RhNiClO$_6$ [P4$_2$nm, No. 102] | ML-r2SCAN+U | hydrostatic pressure coefficient of the energy gap 5 meV/GPa
Ta$_2$Sr$_4$O$_9$ [P6$_3$/m, No. 176] | ML-r2SCAN meta-GGA | vibrational free energy F$_{vib}$ at T = 100 K 54.6 meV per atom
P4$_2$/mnm CoGa$_3$(111) deposited on P$\bar{6}$m2 WC(10$\bar{1}$0), fit 2 | ML-r2SCAN+rVV10 | ΔΦ (CoGa$_3$ relative to WC) -0.95 eV
R$\bar{3}$m Bi(01$\bar{1}$2) on a Pn$\bar{3}$m Ag$_2$O(110) substrate | ML-r2SCAN+rVV10 with HSE06 band edges (remark: this method failed a lab check) | hole barrier height 0.89 eV